Machine-learning estimates, not calculations

wurtzite GaN, complex of Ca at a Ga site and Sr replacing a Ga atom; estimated HSE06; binding energy for Ca_Ga(0) + Sr_Ga(+1) → Ca_Ga–Sr_Ga(+1) 0.55 eV
C (Fd-3m), F_C substitutional defect next to F on the C sublattice; ML-estimated HSE06 (remark: shallow levels aren't counted); E(-1/-2) − E_VBM 4.97 eV
anatase TiO2, complex of Al at a Ti site and Te at an O site; estimated HSE06; binding energy (positive if they attract) (Fermi level at the host's own trapped hole's level) 1.37 eV
bixbyite Sc2O3, complex of Cl on the O sublattice and one Cd atom in place of a host Sc atom at nearest-neighbour separation; surrogate HSE06; neutral complex dissociation energy 5.13 eV
α-Al2O3, Fe on Al's site next to In on Al's site; ML-HSE06 (remark: shallow levels aren't counted); ε(-1/-2) above the valence band maximum 7.38 eV
SnO (P4/nmm), N in interstitial configuration, q = -3, tetragonal; estimated r2SCAN; activation energy for migration 1.21 eV
zinc-blende GaAs, nearest-neighbor pair of a Cr interstitial and a Ta atom occupying a Ga site; estimated HSE06; fixed-charge binding energy for Ta_Ga(0) + Cr_i(+1) → Ta_Ga–Cr_i(+1) 0.59 eV
m-HfO2, extra, interstitial sodium atom beside barium substituting for hafnium; ML-estimated HSE06 (remark: shallow levels aren't counted); energy of the +1/-1 transition above the valence band top 1.39 eV
3C-SiC, Ba_Si-Ni_i pair; ML-HSE06 (remark: shallow levels aren't counted); -1/-2 ionization level above the VBM 2.09 eV
wurtzite AlN, Ba on Al's site next to C on N's site; estimated HSE06; binding energy evaluated at the conduction band's bottom -0.81 eV
MgO (Fm-3m), B in place of one Mg atom paired with a Mn_Mg substitution; ML-estimated HSE06; binding energy with pair and constituents neutral 1.39 eV
2H-WSe2, 1NN complex of Li on the W sublattice with the W vacancy; ML-HSE06 (remark: shallow levels aren't counted); (-2/-3) level measured from the valence band maximum 1.29 eV
β-Si3N4, Hf on Si's site next to a vacancy of N; ML-estimated HSE06 (remark: shallow levels aren't counted); ε(+1/0) above the valence band maximum 2.33 eV
zinc-blende ZnS (F-43m), Mo_Zn substitutional defect directly beside a single Ti atom replacing Zn; ML-estimated HSE06; binding energy (Fermi level at mid-gap) 0.1 eV
diamond cubic Si (Fd-3m), Ge on the Si site next to a Mn atom at an interstitial site; ML-predicted HSE06; binding energy of the pair in charge state +1 0.05 eV
rutile GeO2 (P42/mnm), Mg at a Ge site next to an extra, interstitial Be atom; ML-HSE06; complex binding energy for total charge +1 1.63 eV